Estimated by a model fitted to DFT

According to ML-estimated HSE06, Sb on Ga's site next to Si on O's site in InGaZnO4 [P2/m] (an ordered alloy) has an E$_{bind}$ ($\mathrm{Sb_{Ga}}^{2+}$ + $\mathrm{Si_{O}}^{6+}$ → ($\mathrm{Sb_{Ga}}$–$\mathrm{Si_{O}}$)$^{8+}$, isolated defects minus complex) of -3.06 eV. At the estimated HSE06 level, a vacancy of Zr next to interstitial Li in HfZrO4 [Pc] (an ordered alloy) shows an E$_{bind}$ ($\mathrm{V_{Zr}}^{-}$ + $\mathrm{Li_{i}}^{+}$ → ($\mathrm{V_{Zr}}$–$\mathrm{Li_{i}}$)$^{0}$, isolated defects minus complex) of 1.91 eV. According to ML-HSE06, a complex of a Si dopant on an O site and a Mn interstitial in monoclinic gallium oxide has an E$_{bind}$ (neutral pair from neutral constituents, isolated defects minus complex) of 1.71 eV. According to surrogate HSE06, a complex of a La dopant on a Hf site and a Se dopant on an O site in monoclinic hafnium oxide (remark: shallow levels aren't counted) has a (3+/+) thermodynamic transition level above the valence band edge of 1.38 eV. At the estimated HSE06 level, a complex of a Ga monovacancy and a Na interstitial in wurtzite gallium nitride [P6$_{3}$mc] (remark: shallow levels aren't counted) shows a (+/0) thermodynamic transition level above the valence band edge of 0.71 eV. According to surrogate HSE06, a complex of a Mo dopant on a Be site and a Si dopant on a Be site in wurtzite beryllium oxide has an E$_{bind}$ ($\mathrm{Mo_{Be}}^{+}$ + $\mathrm{Si_{Be}}^{2+}$ → ($\mathrm{Mo_{Be}}$–$\mathrm{Si_{Be}}$)$^{3+}$, isolated defects minus complex) of -1.43 eV. At the ML-predicted HSE06 level, a complex of a H interstitial and a Ni interstitial in wurtzite aluminum nitride shows an E$_{bind}$ ($\mathrm{H_{i}}^{+}$ + $\mathrm{Ni_{i}}^{0}$ → ($\mathrm{H_{i}}$–$\mathrm{Ni_{i}}$)$^{+}$, isolated defects minus complex) of 0.71 eV. At the ML-HSE06 level, O on Al's site next to interstitial H in θ-Al2O3 [C2/m] shows an E$_{bind}$ ($\mathrm{O_{Al}}^{3-}$ + $\mathrm{H_{i}}^{-}$ → ($\mathrm{O_{Al}}$–$\mathrm{H_{i}}$)$^{4-}$, isolated defects minus complex) of 0.64 eV.